According to ML-r²SCAN, Sc3Pt3CuZn2 (P-62m) has a bulk modulus B of 134 GPa. According to ML-r²SCAN, V4CP3 (P6_3/mmc) has a bulk modulus B of 208 GPa.